orthorhombic GeSe(001) deposited on Ruddlesden-Popper Ba2ZrS4(001), lattice match 2 by ML-r2SCAN+rVV10 (remark: this method failed a lab check) → work of separation (WoS) 0.44 J/m2